Machine-learning estimates, not calculations

compound	theory	remark	interfacial work of separation [J/m^2]
Pm-3m VRh3(100) on I41/amd ScVO4(101)	ML-estimated r2SCAN+rVV10	this method failed a lab check: work of separation	1.7
R-3m Ti5Al2C3(0001)/Fd-3m ScNi2(111) junction	ML-estimated r2SCAN+rVV10	-	4.49
I4/m Ti4O5(100)/I4/mmm Ba2ZrO4(001) junction	ML-estimated r2SCAN+rVV10	this method failed a lab check: work of separation	1.57
Fd-3m YRh2(111) on Pm-3m VRh3(111)	ML-estimated r2SCAN+rVV10	-	4.03
P63/mmc CrSb(0001) on Pnma NiSi(001)	ML-estimated r2SCAN+rVV10	-	2.35
R32 Ni3S2(10-11) on P4mm BaTiO3(110)	ML-estimated r2SCAN+rVV10	this method failed a lab check: work of separation	1.1
P63/mmc AuSn(0001)/Cc Cu2SiS3(010) junction	ML-estimated r2SCAN+rVV10	this method failed a lab check: work of separation	1.04
Pnma NiGe(101)/P4/mbm YB4(110) junction	ML-estimated r2SCAN+rVV10	-	2.94
Fd-3m PrMg2(111)/P63/mmc C(0001) junction	ML-estimated r2SCAN+rVV10	-	0.78
Pa-3 RuS2(100)/Fm-3m K2Te(110) junction	ML-estimated r2SCAN+rVV10	-	0.58
Pnnm PtO2(100)/Fm-3m CsH(100) junction	ML-estimated r2SCAN+rVV10	-	1.53
P42/mnm CoGa3(001)/F-43m ZnTe(100) junction	ML-estimated r2SCAN+rVV10	this method failed a lab check: work of separation	1.41
I41md NbAs(001)/Fm-3m GeTe(100) junction	ML-estimated r2SCAN+rVV10	this method failed a lab check: work of separation	3.17
P63/mmc Ti3AlC2(0001)/Im-3m Li(100) junction	ML-estimated r2SCAN+rVV10	-	1.82
P-3m1 La2O3(01-11)/Fm-3m ThO2(111) junction	ML-estimated r2SCAN+rVV10	-	1.5
P63/mmc Zr(10-11)/P63/mmc Mg(10-10) junction	ML-estimated r2SCAN+rVV10	-	2.23
CuZn(110) on Y-ended aluminium diboride-type YB2(0001)	ML-estimated r2SCAN+rVV10	this method has passed no lab check, and failed one on pairs that react	2.61
I4/mmm La2O2Te(103)/R-3 In6WO12(11-20) junction	ML-estimated r2SCAN+rVV10	-	1.31
P-3m1 La2O2Se(0001) on R-3m CsICl2(11-20)	ML-estimated r2SCAN+rVV10	-	0.34
Ir(111) on ζ-Fe2N-type W2C(111)	ML-estimated r2SCAN+rVV10	this method has passed no lab check, and failed one on pairs that react	4.4
Im-3m Nb(100)/P212121 As2O5(100) junction	ML-estimated r2SCAN+rVV10	this method failed a lab check: work of separation	4.02
I4/mmm VNi3(101)/Pm-3m SrTiO3(100) junction	ML-estimated r2SCAN+rVV10	this method failed a lab check: work of separation	3.11
Pb(001) on Y-ended aluminium diboride-type YB2(0001)	ML-estimated r2SCAN+rVV10	this method has passed no lab check, and failed one on pairs that react	1.67
P-6m2 LiPd(0001)/I41/amd YVO4(100) junction	ML-estimated r2SCAN+rVV10	this method failed a lab check: work of separation	1.6
P4/mmm CuAu(001) on Pm-3m TlBr(100)	ML-estimated r2SCAN+rVV10	this method failed a lab check: work of separation	0.67
Fm-3m ScSb(100)/R-3m TlBiS2(0001) junction	ML-estimated r2SCAN+rVV10	this method failed a lab check: work of separation	0.37
Pm-3m Sc3InN(110)/Fm-3m Ag(100) junction	ML-estimated r2SCAN+rVV10	-	2.01
Fd-3m La2Hf2O7(110)/Fm-3m Mg2Si(110) junction	ML-estimated r2SCAN+rVV10	-	0.84
Ir(001) on Ti-ended Ti2AlN(0001) (211 MAX structure)	ML-estimated r2SCAN+rVV10	this method has passed no lab check, and failed one on pairs that react	7.34
Cmcm YSi(010)/Pm-3m ScAl3(111) junction	ML-estimated r2SCAN+rVV10	-	1.81
Pmmn Cu3Al(100) on Fd-3m LuIr2(111)	ML-estimated r2SCAN+rVV10	-	4.04
P4/mmm CoPt(001)/Pm-3m YZn(111) junction	ML-estimated r2SCAN+rVV10	-	3.91